Estimates for ideal, clean interfaces

ML-predicted r2SCAN+rVV10 gives F-43m AlP(110) on Fm-3m CeO2(110) a work of separation of 2.04 J/m².
ML-predicted r2SCAN+rVV10 predicts that Nb₃B₂(110) (P4/mbm)/MgSe₂(110) (Pa3̄) (remark: this method failed a lab check: work of separation) has a work of separation of 3.48 J/m².
ML-predicted r2SCAN+rVV10 gives Al(111) (Fm3̄m)/Ni₃Sn₄(001) (C2/m) a work of separation of 1.87 J/m².
ML-predicted r2SCAN+rVV10 predicts that I4/mcm Nb5Si3(101) on P21/c MoO2(010) has a work of separation of 2.78 J/m².
ML-predicted r2SCAN+rVV10 predicts that NbGa₃(101) (I4/mmm)/ScGe₂(010) (Cmcm) has a work of separation of 2.5 J/m².
ML-predicted r2SCAN+rVV10 predicts that MoTe₂(0001) (P6₃/mmc)/GeSb₂Te₄(0001) (R3̄m) has a work of separation of 0.26 J/m².
ML-predicted r2SCAN+rVV10 gives I4/mcm Nb5Ge3(110) on I41/amd Sn(110) a work of separation of 2.62 J/m².
ML-predicted r2SCAN+rVV10 predicts that Ga(010) on TaC(110) (rock salt structure) (remark: this method has passed no lab check, and failed one on pairs that react) has a work of separation of 3.02 J/m².
ML-predicted r2SCAN+rVV10 predicts that Nb₃Au(110) (Pm3̄n)/CuSe₂(010) (Pnnm) has a work of separation of 3.91 J/m².
ML-predicted r2SCAN+rVV10 gives Fm-3m Au(110) on R-3m NiCl2(0001) (remark: this method failed a lab check: work of separation) a work of separation of 0.42 J/m².
ML-predicted r2SCAN+rVV10 gives Ni(110) (Fm3̄m)/SiO₂(101) (P4₁2₁2) (remark: this method failed a lab check: work of separation) a work of separation of 2.2 J/m².
ML-predicted r2SCAN+rVV10 predicts that K(110) on SrO-ended SrTiO3(001) (cubic perovskite structure) (remark: this method failed a lab check: a work of adhesion's change between two substrates) has a work of separation of 0.25 J/m².
ML-predicted r2SCAN+rVV10 predicts that I4/mmm Ca4P2O(001) on I-4 BAsO4(100) has a work of separation of 1.18 J/m².
ML-predicted r2SCAN+rVV10 predicts that P4/nmm LaOF(100) on I-42d MgSiAs2(101) has a work of separation of 1.15 J/m².
ML-predicted r2SCAN+rVV10 gives the Si-terminated W₅Si₃(110)/TiN(001) interface (remark: this method has passed no lab check, and failed one on pairs that react) a work of separation of 1.4 J/m².
ML-predicted r2SCAN+rVV10 gives P-43m Cu3TaS4(100) on I41/a SrWO4(001) a work of separation of 0.81 J/m².
ML-predicted r2SCAN+rVV10 predicts that Fm-3m Rh(110) on Fm-3m NaI(100) (remark: this method failed a lab check: work of separation) has a work of separation of 0.86 J/m².
ML-predicted r2SCAN+rVV10 predicts that MgAg(111) (Pm3̄m)/Ge(100) (Fd3̄m) (remark: this method failed a lab check: work of separation) has a work of separation of 1.72 J/m².
ML-predicted r2SCAN+rVV10 gives Pd₇Se₂(001) (P2₁/c)/ZrOS(110) (P2₁3) (remark: this method failed a lab check: work of separation) a work of separation of 1.49 J/m².
ML-predicted r2SCAN+rVV10 predicts that TmAu(110) (Pm3̄m)/LaNi₂(111) (Fd3̄m) has a work of separation of 2.21 J/m².
ML-predicted r2SCAN+rVV10 gives MgGeAs₂(001) (I4̄2d)/BaSnO₃(100) (Pm3̄m) a work of separation of 1.67 J/m².
ML-predicted r2SCAN+rVV10 gives the Sr-terminated SrZrO₃(101)/Zr(0001) interface (remark: this method failed a lab check: a work of adhesion's change between two substrates) a work of separation of 1.53 J/m².
ML-predicted r2SCAN+rVV10 gives ZnCr₂O₄(110) (Fd3̄m)/InGaAs₂(112) (P4̄m2) [zincblende (110)] a work of separation of 1.28 J/m².
ML-predicted r2SCAN+rVV10 predicts that Zr₃Ge(100) (P4₂/n)/Al₂O₃(100) (C2/m) (remark: this method failed a lab check: work of separation) has a work of separation of 1.01 J/m².